Machine-learning estimates, not calculations

When Fm-3m Ag(100) on Fm-3m NaBr(100) is calculated with surrogate r2SCAN+rVV10 (remark: this method failed a lab check: work of separation), the interfacial work of separation is 0.43 J/m².

When hexagonal Co (10-11) deposited on trigonal BaMg₂Bi₂ (10-11) is calculated with surrogate r2SCAN+rVV10 (remark: this method failed a lab check: work of separation), the interfacial work of separation is 1.5 J/m².

When hexagonal Nb₂GaC (0001) deposited on cubic GaAs (111)B is calculated with surrogate r2SCAN+rVV10 (remark: this method failed a lab check: work of separation), the interfacial work of separation is 3.67 J/m².

We ran surrogate r2SCAN+rVV10 on Pm-3m ScAl3(100) on P4/nmm BaHCl(001) (remark: this method failed a lab check: work of separation) and found that its interfacial work of separation is 0.31 J/m².

When Pm-3n V3Sb(110) on Fm-3m KI(100) is calculated with surrogate r2SCAN+rVV10 (remark: this method failed a lab check: work of separation), the interfacial work of separation is 0.68 J/m².

When cubic Rh₂P (111) deposited on orthorhombic Ru₅Si₃ (100) is calculated with surrogate r2SCAN+rVV10, the interfacial work of separation is 3.69 J/m².

We ran surrogate r2SCAN+rVV10 on Im-3m Fe(110) on F-43m GaAs(111)B (remark: this method failed a lab check: work of separation) and found that its interfacial work of separation is 2.62 J/m².

When cubic LaTe (100) deposited on tetragonal Ta₂B (101) is calculated with surrogate r2SCAN+rVV10, the interfacial work of separation is 2.17 J/m².

We ran surrogate r2SCAN+rVV10 on cubic ZnSe (100) deposited on tetragonal CaHBr (001) and found that its interfacial work of separation is 0.34 J/m².

We ran surrogate r2SCAN+rVV10 on cubic YNi₂ (100) deposited on cubic NaF (100) (remark: this method failed a lab check: work of separation) and found that its interfacial work of separation is 0.63 J/m².

We ran surrogate r2SCAN+rVV10 on rhombohedral RbHoS₂ (0001) deposited on cubic BaSnO₃ (100) and found that its interfacial work of separation is 0.52 J/m².

When P-6m2 LiPd(0001) on Fm-3m VN(100) is calculated with surrogate r2SCAN+rVV10, the interfacial work of separation is 1.88 J/m².

We ran surrogate r2SCAN+rVV10 on cubic BaF₂ (111) deposited on rhombohedral RbLaSe₂ (0001) and found that its interfacial work of separation is 0.19 J/m².

We ran surrogate r2SCAN+rVV10 on P4/mmm FeNi(100) on F-43m SiC(110) (remark: this method failed a lab check: work of separation) and found that its interfacial work of separation is 3.49 J/m².

When I4/mmm Bi2O2Se(103) on Pnma LaYO3(100) is calculated with surrogate r2SCAN+rVV10, the interfacial work of separation is 1.16 J/m².

We ran surrogate r2SCAN+rVV10 on Cmcm YGe3(001) on P6/mmm YGa2(11-20) and found that its interfacial work of separation is 2.04 J/m².

When cubic Ni (111) deposited on cubic Ag (100) is calculated with surrogate r2SCAN+rVV10, the interfacial work of separation is 2.84 J/m².

When hexagonal Mg (0001) deposited on tetragonal WSi₂ (101) is calculated with surrogate r2SCAN+rVV10, the interfacial work of separation is 2.2 J/m².

We ran surrogate r2SCAN+rVV10 on I4/mcm Co2B(211) on I4/mcm Ni2B(211) and found that its interfacial work of separation is 5.05 J/m².

When I4/mmm VNi3(001) on P4/mmm CoPt(001) is calculated with surrogate r2SCAN+rVV10, the interfacial work of separation is 5.26 J/m².

When I4/mmm Gd2BiO2(103) on Immm K2PtS2(011) is calculated with surrogate r2SCAN+rVV10 (remark: this method failed a lab check: work of separation), the interfacial work of separation is 0.66 J/m².

When cubic Pt (100) deposited on cubic Rh (111) is calculated with surrogate r2SCAN+rVV10, the interfacial work of separation is 4.51 J/m².

When P-3m1 Pr2O3(0001) on Cmcm Ta3N5(001) is calculated with surrogate r2SCAN+rVV10, the interfacial work of separation is 1.97 J/m².

We ran surrogate r2SCAN+rVV10 on tetragonal Mo₃B₂ (100) deposited on tetragonal Ba₂PbO₄ (112) (remark: this method failed a lab check: work of separation) and found that its interfacial work of separation is 3.32 J/m².